{"compound": "Cd3ZnS4", "space_group": "P-43m", "method": "ML-r²SCAN+rVV10 shifted to the HSE06 gap", "linear absorption coefficient (direct transitions, 589 nm) [per μm]": 0.4}
{"compound": "Fr3Sb2Cl9", "space_group": "R3", "method": "ML-r²SCAN+rVV10 shifted to the HSE06 gap", "linear absorption coefficient (direct transitions, 589 nm) [per μm]": 0.0}